# Values estimated by a neural network for real and hypothetical materials (not simulated directly)

We ran ML-r²SCAN+rVV10 with HSE06 band edges on the trigonal La2O2Se(0001)/cubic PbTiO3(100) heterointerface and found that its valence offset (film less substrate) is 0.82 eV.

We ran ML-HSE06 with spin–orbit coupling on the Zn0.625Cd0.375S0.9375Te0.0625–In0.4375Al0.5Ga0.0625As0.6875P0.3125 heterointerface, (001) orientation, at the in-plane lattice constant of InP0.9375Sb0.0625 (remark: this method failed a lab check) and found that its hole barrier from the first layer into the second is -0.60 eV.

When cubic Pd3Sn(100)/tetragonal PrOI(001) is calculated with ML-r²SCAN+rVV10 with HSE06 band edges (remark: this method failed a lab check; 4f levels left out), the electron barrier is 1.60 eV.

When the Mn_In defect in In5AgSe8 (space group P-42m) is calculated with ML-r²SCAN+rVV10 with HSE06 band edges (remark: further charges may be stable), the transition level above valence band (0/-1) is 0.42 eV.

When non-crystalline Ti-Pb-O (cation ratio Ti:Pb = 69:31) is calculated with ML-r²SCAN (remark: a learned potential made the glass), the static dielectric constant is 29.7.

We ran ML-r²SCAN on Hf in Cu at 850 K and found that its free energy of segregation to grain boundaries is -0.82 eV.

When InGe2NbO8 (space group I-4m2) (temperature: 300) is calculated with ML-r²SCAN, the mean lattice thermal conductivity with one isotope of each element at 300 K by the Boltzmann equation in r2SCAN is 9.3 W/(m K).

When the hexagonal YCuO2(11-22)/cubic CsF(100) heterointerface is calculated with ML-r²SCAN+rVV10 with HSE06 band edges, the valence offset (film less substrate) is 4.12 eV.

When the BeMg3S4 (0 0 1) surface (space group I-42m) (from the bulk band edges) is calculated with ML-HSE06, the ionization potential is 7.12 eV.

When the (111) surface of AlV3O8 (space group Cmme) (from the bulk band edges) is calculated with ML-HSE06, the ionization potential is 7.28 eV.

When the TaIr3–4H-SiC(000-1) interface is calculated with ML-r²SCAN, the interface energy is 1.47 J/m².

When the N_Te defect in BeMg3Te4 (space group I-42m) is calculated with ML-HSE06 (remark: further charges may be stable), the transition level above valence band (0/-1) is 0.33 eV.

We ran ML-r²SCAN on TiTe2O8 (space group P2/c) and found that its bulk modulus is 121 GPa.

We ran ML-HSE06 on InTi3La3Ra3N10 (space group Pmmm) and found that its predicted band gap is 1.56 eV.

When the ZrZn–CdS(10-10) interface is calculated with ML-r²SCAN with HSE06 band edges (remark: this method failed a lab check), the electron barrier is 0.10 eV.

We ran ML-r²SCAN with HSE06 band edges on the Bi_Cu defect in BiCuSbS3 (space group P2_12_12_1) (in the growth that favours it most) (remark: further charges may be stable) and found that its formation energy with Fermi level in mid gap is 1.36 eV.